Machine-learning estimates, not calculations

Compound & Method & Remark & Work of separation [J/m²] \\
\hline
Cc Cu2SiSe3(010) with a R3m BaTiO3(11-20) overlayer & ML-estimated r2SCAN+rVV10 & - & 1.46 \\
Pm-3m Sr3BiN(110) with an I4_1md NbP(103) overlayer & ML-estimated r2SCAN+rVV10 & this method failed a lab check: work of separation & 1.11 \\
R-3 SbI3(0001) with a P6_3/mmc Sr(10-10) overlayer & ML-estimated r2SCAN+rVV10 & this method failed a lab check: work of separation & 1.6 \\
Zr(0001) on YB-ended YB2(11−21) (aluminium diboride structure) & ML-estimated r2SCAN+rVV10 & this method has passed no lab check, and failed one on pairs that react & 3.47 \\
P63/mmc Ti(0001) on Pbcn BiVO4(001) & ML-estimated r2SCAN+rVV10 & this method failed a lab check: work of separation & 4.24 \\
Fm-3m Rh(111) on Fm-3m Cu(111) & ML-estimated r2SCAN+rVV10 & - & 4 \\
Pnma CaTiO3(001) with a P4_2/n Hf3Ge(110) overlayer & ML-estimated r2SCAN+rVV10 & this method failed a lab check: work of separation & 2.68 \\
P6_3/mmc V2AlC(10-10) with a Cmcm ZrGe2(010) overlayer & ML-estimated r2SCAN+rVV10 & - & 2.06 \\
Pnna BiTaO4(010) with a C2/c Pd5B2(100) overlayer & ML-estimated r2SCAN+rVV10 & this method failed a lab check: work of separation & 1.37 \\
P4/mmm CoPt(100) with an I4/mmm In(101) overlayer & ML-estimated r2SCAN+rVV10 & - & 2.98 \\
P63/m Nb3S4(10-10) on Pbam Pb3O4(100) & ML-estimated r2SCAN+rVV10 & this method failed a lab check: work of separation & 2.71 \\
Pm-3m PaIr3(111) with an I4/mmm WSi2(110) overlayer & ML-estimated r2SCAN+rVV10 & - & 4.1 \\
Pm-3m YZn(100) with a Cmcm CaTi2O4(010) overlayer & ML-estimated r2SCAN+rVV10 & - & 2.45 \\
Fm-3m Al(111) on R-3m KTbS2(10-14) & ML-estimated r2SCAN+rVV10 & this method failed a lab check: work of separation & 0.7 \\
I4/mcm Ta2B(101) on Pm-3m SmRh(100) & ML-estimated r2SCAN+rVV10 & - & 4.68 \\
I4/mmm NbPd3(112) with a Pm-3m FeNi3(110) overlayer & ML-estimated r2SCAN+rVV10 & - & 4.26 \\
I4_1/amd Mo2N(100) with a P4/mmm NbRu(111) overlayer & ML-estimated r2SCAN+rVV10 & - & 4.19 \\
F-43m SiC(110) with a P4/mmm FeNi(100) overlayer & ML-estimated r2SCAN+rVV10 & this method failed a lab check: work of separation & 3.49 \\
P6_3mc GaN(11-20) with a Cmc2_1 Ca3Ti2O7(110) overlayer & ML-estimated r2SCAN+rVV10 & - & 1.86 \\
P4/nmm LaOF(100) with a P2_1/m TaSe3(001) overlayer & ML-estimated r2SCAN+rVV10 & this method failed a lab check: work of separation & 0.52 \\
CuZn(110)/CrB-structured VB(101) & ML-estimated r2SCAN+rVV10 & this method has passed no lab check, and failed one on pairs that react & 3.22 \\
R-3m KBiS2(10-14) with a R-3c Ga2O3(0001) overlayer & ML-estimated r2SCAN+rVV10 & - & 1.05 \\
F-43m InSb(111)A with an I4/mmm MoSi2(110) overlayer & ML-estimated r2SCAN+rVV10 & this method failed a lab check: work of separation & 1.56 \\
Pnma BaCu2S2(001) with a Fm-3m GeTe(110) overlayer & ML-estimated r2SCAN+rVV10 & - & 0.71 \\